Estimates from a network trained on simulations for known or invented materials (not calculations):

| Compound | Theory | Remark | Electron barrier [eV] |
|---|---|---|---|
| monolayer phosphorene on CoSi2(111) | ML-r2SCAN+rVV10 with HSE06 band edges | this method failed a lab check | 0.56 |
| monolayer arsenene on Fe(110) | ML-r2SCAN+rVV10 with HSE06 band edges | this method failed a lab check | 0.79 |
| ZrTe2–ML HfSe2 interface | ML-r2SCAN+rVV10 with HSE06 band edges | this method failed a lab check | 0.31 |
| Os(0001)–ML phosphorene interface | ML-r2SCAN+rVV10 with HSE06 band edges | this method failed a lab check | 0.45 |
| IrO2(110)–ML phosphorene interface | ML-r2SCAN+rVV10 with HSE06 band edges | this method failed a lab check | 0.30 |
| monolayer phosphorene on 1T-TaS2 | ML-r2SCAN+rVV10 with HSE06 band edges | this method failed a lab check | 1.18 |
| 1T-TaSe2–ML PtTe2 interface | ML-r2SCAN+rVV10 with HSE06 band edges | this method failed a lab check | 0.79 |
| Ag(100)–ML antimonene interface | ML-r2SCAN+rVV10 with HSE06 band edges | this method failed a lab check | 0.64 |
| Mo(110)–ML MoS2 interface | ML-r2SCAN+rVV10 with HSE06 band edges | this method failed a lab check | 0.75 |
| ZrN(100)–ML MoSe2 interface | ML-r2SCAN+rVV10 with HSE06 band edges | this method failed a lab check | 0.33 |
| monolayer α-In2Se3 (octahedral In down) on ZrC(100) | ML-r2SCAN+rVV10 with HSE06 band edges | this method failed a lab check | -0.51 |
| monolayer WSe2 on NbSe2 | ML-r2SCAN+rVV10 with HSE06 band edges | this method failed a lab check | 1.85 |
| In(001)–ML MoS2 interface | ML-r2SCAN+rVV10 with HSE06 band edges | this method failed a lab check | 0.34 |
| VN(100)–ML phosphorene interface | ML-r2SCAN+rVV10 with HSE06 band edges | this method failed a lab check | 0.21 |
| Ru(0001)–ML WSe2 interface | ML-r2SCAN+rVV10 with HSE06 band edges | this method failed a lab check | 0.84 |
| monolayer MoSSe (S side down) on Cu3Au(111) | ML-r2SCAN+rVV10 with HSE06 band edges | this method failed a lab check | 0.39 |
| ZrTe2–ML BiOI interface | ML-r2SCAN+rVV10 with HSE06 band edges | this method failed a lab check | 0.18 |
| monolayer PtS2 on Sn(101) | ML-r2SCAN+rVV10 with HSE06 band edges | this method failed a lab check | 0.78 |
| monolayer MoSSe (S side down) on Ta2Se | ML-r2SCAN+rVV10 with HSE06 band edges | this method failed a lab check | 0.12 |
| monolayer PtSe2 on TiTe2 | ML-r2SCAN+rVV10 with HSE06 band edges | this method failed a lab check | 0.89 |
| Au(100)–ML Bi2Se3 interface | ML-r2SCAN+rVV10 with HSE06 band edges | this method failed a lab check | -0.71 |
| Fe(110)–ML MoSe2 interface | ML-r2SCAN+rVV10 with HSE06 band edges | this method failed a lab check | 0.79 |
| Ni(111)–ML BiOBr interface | ML-r2SCAN+rVV10 with HSE06 band edges | this method failed a lab check | -0.49 |
| monolayer TiS3 on TiN(100) | ML-r2SCAN+rVV10 with HSE06 band edges | this method failed a lab check | 0.08 |
| PdBi2–ML MoSe2 interface | ML-r2SCAN+rVV10 with HSE06 band edges | this method failed a lab check | 0.39 |
| CuZn(110)–ML PtS2 interface | ML-r2SCAN+rVV10 with HSE06 band edges | this method failed a lab check | 1.01 |
| TaSe2–ML SnSe interface | ML-r2SCAN+rVV10 with HSE06 band edges | this method failed a lab check | 1.57 |
| TiN(100)–ML WSi2N4 interface | ML-r2SCAN+rVV10 with HSE06 band edges | this method failed a lab check | 0.08 |
| monolayer GaTe on Sc(0001) | ML-r2SCAN+rVV10 with HSE06 band edges | this method failed a lab check | 0.90 |
| monolayer HfS2 on NiSi2(111) | ML-r2SCAN+rVV10 with HSE06 band edges | this method failed a lab check | 0.35 |
| Os(10-10)–ML WSi2N4 interface | ML-r2SCAN+rVV10 with HSE06 band edges | this method failed a lab check | 1.12 |